Surrogate-model predictions

## theta-Al2O3, Si at an O site beside substitutional Mg on the Al sublattice
ML-HSE06 results
remark: shallow levels aren't counted
transition level above valence band (+5/+3): 0.85 eV

## α-quartz SiO2, I_O substitutional defect as a nearest neighbour of one Ba atom in place of a host Si atom
estimated HSE06 results
remark: shallow levels aren't counted
thermodynamic -1/-2 level above the valence band: 7.64 eV

## silicon, complex of the Na_i defect and the N_Si substitutional defect at nearest-neighbour separation
surrogate HSE06 results
remark: shallow levels aren't counted
location of ε(+1/0) above the valence band edge: 0.07 eV

## HfSiO4 (I41/amd), P at a Si site next to an extra, interstitial Ni atom
ML-predicted HSE06 results
remark: shallow levels aren't counted
thermodynamic -1/-3 level above the valence band: 6.26 eV

## 4H-SiC (P63mc), Si at a C site beside Bi replacing a C atom
ML-HSE06 results
remark: shallow levels aren't counted
location of ε(+1/-1) above the valence band edge: 2.56 eV

## monoclinic HfO2 (P21/c), Mg atom occupying a Hf site next to an O_i interstitial
ML-HSE06 results
remark: shallow levels aren't counted
location of ε(0/-2) above the valence band edge: 1.73 eV

## wurtzite AlN, As on N's site next to Ga on Al's site
surrogate HSE06 results
remark: shallow levels aren't counted
transition level above valence band (+1/0): 1.3 eV

## monoclinic ZrO2, V_Zr vacancy beside Ga at an O site
ML-HSE06 results
remark: shallow levels aren't counted
ε(-1/-3) referenced to the valence band edge: 3.77 eV

## HfZrO4 (Pc), Be on Zr's site next to Y on Hf's site, an ordered alloy
ML-HSE06 results
remark: shallow levels aren't counted
ε(-1/-3) above the valence band maximum: 1.8 eV

## wurtzite ZnO, interstitial N directly beside an extra F atom between lattice sites
ML-predicted HSE06 results
remark: shallow levels aren't counted
position of the +2/+1 level above the VBM: 0.25 eV

## beta-Ga2O3 (C2/m), nearest-neighbour pair of the Fe interstitial and the Mg-on-Ga substitution
ML-predicted HSE06 results
remark: shallow levels aren't counted
+2/+1 charge-state transition energy above the VBM: 0.25 eV

## quartz-type GeO2, Ga atom occupying a Ge site beside F at an O site
surrogate HSE06 results
remark: shallow levels aren't counted
ε(0/-2) referenced to the valence band edge: 5.28 eV

## InGaZnO4 (P2/m), As on In's site next to a vacancy of Ga, an ordered alloy
ML-HSE06 results
remark: shallow levels aren't counted
E(+2/0) − E_VBM: 1.01 eV